Surrogate-model predictions for real and hypothetical materials

Formula	Symmetry	System	Theory	Energy cost of swapping two nearby atoms [eV]
Fe4Rh3Pt	I4/mmm	Fe and Rh on each other's sites, charge: 0	ML-r2SCAN	0.21
Ba9Sr3Si3P	Pmm2	one silicon and one barium atom with their lattice sites swapped, charge: 0	ML-r2SCAN	2.60
In3Ag intermetallic	Pm-3m	one silver and one indium atom with their lattice sites swapped, charge: 0	ML-r2SCAN	0.17
Hf3Te4	C2/m	Hf and Te on each other's sites, charge: 0	ML-r2SCAN+rVV10	5.14
SrMnAsF	P4/nmm	one arsenic and one manganese atom with their lattice sites swapped, charge: 0	ML-r2SCAN	6.29
ordered In2Se2.5S0.5	I-4m2	one indium and one selenium atom with their lattice sites swapped, charge: 0	ML-r2SCAN	3.51
lanthanum gold carbide (LaAu3C3)	C2/m	one lanthanum and one gold atom with their lattice sites swapped, charge: 0	ML-r2SCAN	3.51
Fe3Au2 intermetallic	I4/mmm	one iron and one gold atom with their lattice sites swapped, charge: 0	ML-r2SCAN	0.35
Ta2Co3 intermetallic	Fdd2	one tantalum and one cobalt atom with their lattice sites swapped, charge: 0	ML-r2SCAN	1.39
lutetium niobium carbide (Lu6Nb2C7)	Fm-3m	one niobium and one lutetium atom with their lattice sites swapped, charge: 0	ML-r2SCAN	1.25
YNi6Zn6 intermetallic	Immm	one nickel and one zinc atom with their lattice sites swapped, charge: 0	ML-r2SCAN	0.31
Zr6CuIn2	P-62m	In and Cu on each other's sites, charge: 0	ML-r2SCAN	0.98
Sn4GeS6	Cc	Ge and Sn on each other's sites, charge: 0	ML-r2SCAN+rVV10	0.21
Mg3Rh20B6	Imma	Mg and Rh on each other's sites, charge: 0	ML-r2SCAN	0.68
Y7Mg8Zr3TiPt7	Amm2	one magnesium and one platinum atom with their lattice sites swapped, charge: 0	ML-r2SCAN	1.26
Bi3In	I4/mmm	In and Bi on each other's sites, charge: 0	ML-r2SCAN	0.15
HfSiO4	P-1	one hafnium and one silicon atom with their lattice sites swapped, charge: 0	ML-r2SCAN	3.45
ordered Hg0.25Cd0.75Te	P-43m	one cadmium and one mercury atom with their lattice sites swapped, charge: 0	ML-r2SCAN+rVV10	0.00
manganese indium silicide (MnInSi)	P4/nmm	one indium and one silicon atom with their lattice sites swapped, charge: 0	ML-r2SCAN	1.06
BaLa2HgS5	I4/mcm	Ba and La on each other's sites, charge: 0	ML-r2SCAN	0.98
Hf3PbCu	Pm-3m	Hf and Pb on each other's sites, charge: 0	ML-r2SCAN	1.70
Ti4BN2	Cmcm	one boron and one titanium atom with their lattice sites swapped, charge: 0	ML-r2SCAN	7.70
copper nickel antimonide (CuNiSb)	R-3m	one copper and one antimony atom with their lattice sites swapped, charge: 0	ML-r2SCAN	1.83
Au3Sn4 intermetallic	R-3m	one gold and one tin atom with their lattice sites swapped, charge: 0	ML-r2SCAN	0.79